# Estimates from a network trained on simulations for possibly hypothetical materials (not simulated directly)

Calculations on tetragonal titanium aluminide (001) on orthorhombic Si₂CN₄(100) with ML-r2SCAN+rVV10 with HSE06 band edges (remark: this method failed a lab check) yield an electron barrier of 2.57 eV.